tetragonal BaTi30Tc28 (space group P4/mmm) was studied in ML-HSE06 hybrid DFT, where its estimated bandgap equals 0.00 eV. triclinic RuIn32As7Sb24 (space group P1) was studied in ML-HSE06 hybrid DFT, where its estimated bandgap equals 0.24 eV. Within ML-HSEsol, triclinic Mg8Cd3ZnSe12 (space group P1) is found to have an estimated bandgap of 2.92 eV. Within ML-HSE06 hybrid DFT, tetragonal Rb2PbS (space group I-42d) is found to have an estimated bandgap of 1.00 eV. monoclinic AuTaO4 (space group C2/c) was studied in ML-GW (G₀W₀@r2SCAN), where its estimated bandgap equals 3.36 eV. Within ML-HSE06 hybrid DFT, monoclinic Cs4ZrO4 (space group P2_1/c) is found to have an estimated bandgap of 4.33 eV. Within ML-HSE06 hybrid DFT, monoclinic LaCO (space group C2/m) is found to have an estimated bandgap of 4.52 eV. Within ML-HSE06 hybrid DFT, orthorhombic SrSnGePN5 (space group P2_12_12_1) is found to have an estimated bandgap of 3.31 eV. Within ML-HSE06 hybrid DFT, tetragonal Ac2FeAlO6 (space group P4/nbm) is found to have an estimated bandgap of 3.62 eV. KTaSe2 (space group R3m) was studied in ML-HSE06 hybrid DFT, where its estimated bandgap equals 1.13 eV. Within ML-HSE06 hybrid DFT, monoclinic C4H7N3O (space group P2_1/c) is found to have an estimated bandgap of 5.20 eV. Within ML-HSE06 hybrid DFT, monoclinic PdHf7O16 (space group Cc) is found to have an estimated bandgap of 3.22 eV. rhombohedral Cu2Ge2Te3 (space group R3m) was studied in ML-HSE06 hybrid DFT, where its estimated bandgap equals 0.43 eV. triclinic Mg2S2Br3 (space group P-1) was studied in ML-HSE06 hybrid DFT, where its estimated bandgap equals 3.16 eV. Within ML-HSE06 hybrid DFT, monoclinic Ca2PdGaF8 (space group C2/m) is found to have an estimated bandgap of 2.96 eV. Within ML-HSE06 hybrid DFT, NaAg2SbSe3S (space group Cm) is found to have an estimated bandgap of 1.02 eV. rhombohedral LiSr6Al6TaO18 (space group R-3) was studied in ML-HSE06 hybrid DFT, where its estimated bandgap equals 5.76 eV. Within ML-HSE06 hybrid DFT, triclinic BaGd2HfO (space group P1) is found to have an estimated bandgap of 0.00 eV. Within ML-HSE06 hybrid DFT, FrCuAu2S2 (space group C2/m) is found to have an estimated bandgap of 2.27 eV. Within ML-HSE06 hybrid DFT, monoclinic Sr2Zn(BO3)2 (space group C2/m) is found to have an estimated bandgap of 5.82 eV. triclinic Li3CaB5O10 (space group P-1) was studied in ML-HSE06 hybrid DFT, where its estimated bandgap equals 7.22 eV. monoclinic K2Sr3H3Cl3F16 (space group P2_1/m) was studied in ML-DD-r2SCANH with spin-orbit coupling, where its estimated bandgap equals 8.15 eV. Within ML-DD-r2SCANH with spin-orbit coupling, monoclinic Ag2In2SiS6 (space group Cc) is found to have an estimated bandgap of 2.57 eV. rhombohedral IrInO2 (space group R3m) was studied in ML-HSE06 hybrid DFT, where its estimated bandgap equals 0.00 eV.